- V3FeSi3 [C2/m], Fe/Si site exchange, charge: 0: ML-DFT (r2SCAN) swap energy ΔE_swap for two nearby atoms 1.66 eV
- Hf2CuSbP7Pd12 [P-6], Hf/Pd site exchange, charge: 0: ML-DFT (r2SCAN) swap energy ΔE_swap for two nearby atoms 1.09 eV
- AgTlS2 [Pna2_1], Ag/Tl site exchange, charge: 0: ML-DFT (r2SCAN) swap energy ΔE_swap for two nearby atoms 0.59 eV
- In3NiSnAu3 [P6_3/mmc], Au/Sn site exchange, charge: 0: ML-DFT (r2SCAN) swap energy ΔE_swap for two nearby atoms 0.94 eV